Surrogate-model predictions

Formula, Space group, Case, Method, Remark, Result
diamond-cubic Ge, "Fd-3m, #227", H–Fe defect pair (H_i–Fe_i), estimated HSE, -, binding energy (positive if they attract) (Fe_i(+1) + H_i(-1) → Fe_i–H_i(0)) 1.2 eV
polar orthorhombic HfO2, -, "Pd_i migration, q = +2", estimated r²SCAN, -, migration barrier 2.23 eV
MgO, Fm-3m, S on O's site next to interstitial Li, ML-HSE, shallow levels aren't counted, transition level above valence band (+3/+1) 0.26 eV
baddeleyite (O2Zr), -, Sc–Mn defect pair (Sc_Zr–Mn_Zr), estimated HSE, shallow levels aren't counted, transition level above valence band (+2/+1) 0.31 eV
rutile O2Sn, -, "Ti_i migration, q = +1", ML-predicted r²SCAN, -, migration barrier 1.05 eV
quartz (O2Si), "P3_221, #154", Sn–Li defect pair (Sn_Si–Li_Si), estimated HSE, shallow levels aren't counted, transition level above valence band (-2/-3) 4.32 eV
β-CSi, -, Pt–O defect pair (Pt_C–O_C), ML-HSE, shallow levels aren't counted, transition level above valence band (+1/0) 1.21 eV
cubic O3Y2, -, Zn–Zn defect pair (Zn_Y–Zn_Y), ML-HSE, -, binding energy (positive if they attract) (Zn_Y(-1) + Zn_Y(-1) → Zn_Y–Zn_Y(-2)) 0.08 eV
HfO4Zr, "Pc, #7", "S–Ge defect pair (S_O–Ge_Hf), ordered alloy structure", estimated HSE, shallow levels aren't counted, transition level above valence band (+8/+6) 0.44 eV
2H-WSe2, P63/mmc, Be on W's site next to P on W's site, ML-HSE, -, binding energy (positive if they attract) (Be_W(0) + P_W(-1) → Be_W–P_W(-1)) 0.73 eV
zinc-blende InP, -, Co–P defect pair (Co_i–P_In), ML-HSE, -, binding energy (positive if they attract) (Fermi level at the valence band's top) -0.87 eV
h-BN, -, Ga–B defect pair (Ga_B–B_N), ML-predicted HSE, -, binding energy (positive if they attract) (B_N(+1) + Ga_B(0) + h⁺ → B_N–Ga_B(+2)) 2.61 eV